* Ca2PdTiGe2O10 (P-1), O vacancy, in the growth that favours it most: ML-r2SCAN with HSE06 band edges (remark: further charges may be stable) defect formation energy at mid-gap 1.35 eV
* TlCuZn₁₂S₁₄ (R3), substitutional Li on the Zn site: an ML model of the study of a defect (r2SCAN, against HSE06's band edges) (remark: further charges may be stable) defect formation energy (DFE) with EF at the center of the band gap, under defect-favoring growth conditions 0.14 eV
* SrMgO₂ (Pnma), interstitial Mg, under the most favorable growth conditions for the defect: ML-r2SCAN with HSE06 band edges (remark: further charges may be stable) defect formation energy at mid-gap 1.66 eV
* LuTa₃O₉ (P2₁/m), interstitial Cu: an ML model of the study of a defect (r2SCAN, against HSE06's band edges, with one trapped carrier's self-interaction removed) (remark: further charges may be stable) defect formation energy (DFE) with EF at the center of the band gap, under defect-favoring growth conditions 0.08 eV